Predictions of a model fitted to DFT for known or invented materials.

Calculations on Si$_{7}$H$_{12}$N$_{2}$O$_{3}$ [P$\bar{1}$, no. 2] with ML-r2SCAN+rVV10 yield an electron effective mass of 2.4 mₑ.

Calculations on an AgIr/a-SiO$_{2}$ stack with ML-DFT-r2SCAN (remark: a learned potential made the glass; this method failed a lab check) yield an effective work function of the metal on the dielectric of 4.0 eV.

With ML-r2SCAN+rVV10, we obtain for the (11$\bar{2}$0) facet of AlZnAsTe [R3m, no. 160] a VBM depth below vacuum of 5.5 eV.

Calculations on an O-site vacancy in Ag$_{3}$GaCd$_{2}$As$_{2}$Se$_{4}$O$_{4}$ [P$\bar{6}$m2, no. 187] (in the growth that favours it most) with ML-r2SCAN with HSE06 band edges (remark: further charges may be stable) yield an energy of defect formation with the Fermi level at the gap centre of 1.3 eV.

With ML-DFT-r2SCAN, we obtain for a-SiO$_{2}$/(Rb,Zr)O$_{x}$/a-HfO$_{2}$ (interlayer with Rb:Zr = 50:50 and 3.6×10¹⁴ cations cm⁻²) (remark: a learned potential made the glass; this method failed a lab check; the HfO2 is largely crystalline) a threshold-voltage change (ΔV$_{TH}$) of -1.15 V.

With ML-DFT-r2SCAN, we obtain for non-crystalline Ge$_{0.11}$Si$_{0.17}$Se$_{0.21}$S$_{0.51}$ (remark: a learned potential made the glass) a static k value of 5.4.

With ML-r2SCAN with hybrid band edges, we obtain for the InSb/a-Ga$_{0.9}$Nb$_{0.1}$O$_{1.6}$ interface (remark: a learned potential made the glass; this method failed a lab check) a conduction-band offset ΔE$_{c}$ (barrier for electrons) of 1.5 eV.

With ML-r2SCAN+rVV10, we obtain for hexagonal CdSe(10$\bar{1}$0) covered by LaS(100) (remark: this method failed a lab check) an ideal work of separation of 0.9 J m-2.

Calculations on a neutral Al-site vacancy in Al$_{9}$Ni [P4/mmm, no. 123] (Al-rich) with ML-DFT-r2SCAN yield an E$_{f}$ of 0.4 eV.

Calculations on FrRbPb2F6 [Amm2] with ML-DFT-r2SCAN yield a hole effective mass of 0.7 mₑ.

With ML-DFT-r2SCAN, we obtain for Zn$_{5}$MgLa [Pnma, no. 62] an ω$_{p}$ of 3.1 eV.

Calculations on HfGa$_{2}$ZnS$_{6}$ [C2, no. 5] with ML-DFT-r2SCAN yield a r2SCAN electronic dielectric constant of 5.9.